# Properties predicted by machine learning for materials that may not exist (not first-principles results)

ML-HSE06 run on tetragonal strontium gadolinium palladium oxide (SrGd2PdO5) [P4/mbm], (310) facet, from the bulk band edges finished: ionization potential = 5.52 eV
ML-HSE06 run on MgZn3S4 [P-1], (12-1) surface, from the bulk band edges finished: ionization potential = 6.86 eV
ML-r2SCAN run on orthorhombic LiSb2F7 (010) [Cmc2_1], from the bulk band edges finished: ionization potential = 8.02 eV
ML-HSE06 run on Fe2HfO5 [Pca21], (100) surface, from the bulk band edges finished: ionization potential = 7.21 eV
ML-HSE06 run on monoclinic ScNbO4 (scandium niobate) [P2/c], (011) facet, from the bulk band edges finished: ionization potential = 7.12 eV
ML-HSE06 run on Li4P2S7 [C2/c], (31-1) surface, from the bulk band edges finished: ionization potential = 6.60 eV
ML-r2SCAN run on rhombohedral thulium scandium oxide (TmScO3) [R-3], (01-12) facet, from the bulk band edges (remark: 4f levels left out) finished: ionization potential = 5.52 eV
ML-r2SCAN run on monoclinic TeS2O8 (20-1) [C2], from the bulk band edges finished: ionization potential = 8.95 eV
ML-HSE06 run on rhombohedral K4Ru(AsO2)6 (0001) [R-3], from the bulk band edges finished: ionization potential = 4.17 eV
ML-r²SCAN+U run on monoclinic cobalt niobium oxide (CoNbO4) [C2/m], (100) facet, from the bulk band edges finished: ionization potential = 9.47 eV
ML-r²SCAN+U run on tetragonal NiAs2O6 (110) [P4_2/mnm], from the bulk band edges finished: ionization potential = 8.51 eV
ML-HSE06 run on monoclinic rubidium sodium osmium oxide (Rb2Na2OsO6) [C2/m], (31-1) facet, from the bulk band edges finished: ionization potential = 5.64 eV
ML-HSE06 run on trigonal tungsten molybdenum telluride (WMo2Te6) [P3m1], (01-11) facet, from the bulk band edges finished: ionization potential = 5.05 eV
ML-r²SCAN+rVV10 run on orthorhombic Cs2Be2Tl2PdBr10 (110) [Pmmm], from the bulk band edges finished: ionization potential = 5.88 eV
ML-r²SCAN+rVV10 run on monoclinic zinc indium aluminum sulfide (ZnInAlS4) [P2_1/m], (11-1) facet, from the bulk band edges finished: ionization potential = 6.72 eV
ML-HSE06 run on Ba3ZnSnAs4 [Pnna], (001) surface, from the bulk band edges finished: ionization potential = 3.12 eV
ML-r²SCAN+U run on YCoO3 [Pnma], (100) surface, from the bulk band edges finished: ionization potential = 6.44 eV
ML-HSE06 run on cubic SrF2 (strontium fluoride) [Fm-3m], (111) facet, from the bulk band edges finished: ionization potential = 9.36 eV
ML-r²SCAN+U run on MnGa2FeSnO7 [P21/c], (010) surface, from the bulk band edges finished: ionization potential = 5.58 eV
ML-HSE06 run on monoclinic ordered FeSe2.5Te0.5 (100) [P2_1/c], from the bulk band edges finished: ionization potential = 5.57 eV
ML-r2SCAN run on triclinic MgGeF6 (magnesium hexafluorogermanate) [P-1], (010) facet, from the bulk band edges finished: ionization potential = 10.94 eV
ML-HSE06 run on hexagonal ordered Ga0.25Al0.75N (10-10) [P6_3mc], from the bulk band edges finished: ionization potential = 6.70 eV
ML-r2SCAN run on monoclinic barium aluminum hafnium oxide (BaAl2HfO6) [C2], (101) facet, from the bulk band edges finished: ionization potential = 6.81 eV
ML-HSE06 run on monoclinic copper tantalum oxide (Cu3TaO4) [C2/c], (001) facet, from the bulk band edges finished: ionization potential = 5.87 eV